Surrogate-model predictions

| compound | functional | remark | work of separation [J/m²] |
|---|---|---|---|
| Y5Ge3 (10-10) (P6_3/mcm)/tantalum (100) (Im-3m) | surrogate r²SCAN+rVV10 | - | 3.06 |
| ThRh3 (111) (Pm-3m)/Ta5Ge3 (101) (I4/mcm) | surrogate r²SCAN+rVV10 | - | 4.27 |
| magnesium (0001)/calcium oxide (001) interface | surrogate r²SCAN+rVV10 | this method failed a lab check: a work of adhesion's change between two substrates | 0.47 |
| Ca3VN3 (010) (Cmcm)/indium fluoride (0001) (R-3c) | surrogate r²SCAN+rVV10 | - | 2.01 |
| Pb(001) on NaF(001) (rock salt structure) | surrogate r²SCAN+rVV10 | this method failed a lab check: a work of adhesion's change between two substrates | 0.23 |
| LuIr2 (100) (Fd-3m)/barium antimonate (10-12) (P-31m) | surrogate r²SCAN+rVV10 | this method failed a lab check: work of separation | 3.07 |
| tungsten disilicide (001) (I4/mmm)/dysprosium (0001) (P6_3/mmc) | surrogate r²SCAN+rVV10 | - | 3.87 |
| Mo3B2 (100) (P4/mbm)/titanium dioxide (100) (P4_2/mnm) | surrogate r²SCAN+rVV10 | this method failed a lab check: work of separation | 1.91 |
| cobalt (110) (Fm-3m)/BaPd (010) (Cmcm) | surrogate r²SCAN+rVV10 | - | 1.7 |
| yttrium (0001)/niobium monoboride (010) interface | surrogate r²SCAN+rVV10 | this method has passed no lab check, and failed one on pairs that react | 3.35 |
| Pm-3m SrTl(100) on R-3m GaGeTe(0001) | surrogate r²SCAN+rVV10 | this method failed a lab check: work of separation | 0.92 |
| ZrW2 (111) (Fd-3m)/copper (110) (Fm-3m) | surrogate r²SCAN+rVV10 | - | 4.15 |
| Re(0001) on TaN(10−10) (tungsten carbide structure) | surrogate r²SCAN+rVV10 | this method has passed no lab check, and failed one on pairs that react | 3.15 |
| SrMg (110) (Pm-3m)/Ni3Sn4 (20-1) (C2/m) | surrogate r²SCAN+rVV10 | - | 1.89 |
| Cr3C (011) (Pnma)/Ru2Si (001) (Pnma) | surrogate r²SCAN+rVV10 | - | 5.16 |
| NdCd (100) (Pm-3m)/tungsten (100) (Im-3m) | surrogate r²SCAN+rVV10 | - | 3.37 |
| scandium dodecaboride (110) (Fm-3m)/scandium tantalate (110) (P2/c) | surrogate r²SCAN+rVV10 | this method failed a lab check: work of separation | 2.03 |
| BiGaO3 (100) (Pcca)/disilicon dinitride oxide (110) (Cmc2_1) | surrogate r²SCAN+rVV10 | - | 2.51 |
| Pd3Sn (100) (Pm-3m)/rhodium (111) (Fm-3m) | surrogate r²SCAN+rVV10 | - | 3.85 |
| diiridium phosphide (111) (Fm-3m)/sodium yttrium sulfide (0001) (R-3m) | surrogate r²SCAN+rVV10 | this method failed a lab check: work of separation | 0.87 |
| magnesium scandium sulfide (100) (Fd-3m)/HZO (001) (P-1) [baddeleyite (001)] | surrogate r²SCAN+rVV10 | - | 1.5 |
| barium calcium tungstate (110) (I4/m)/indium phosphide (100) (F-43m) | surrogate r²SCAN+rVV10 | - | 1.29 |
| Fm-3m Ba2MgWO6(100) on P4/nmm PrOI(001) | surrogate r²SCAN+rVV10 | - | 0.38 |
| ruthenium (0001) (P6_3/mmc)/zinc selenide (110) (F-43m) | surrogate r²SCAN+rVV10 | this method failed a lab check: work of separation | 1.75 |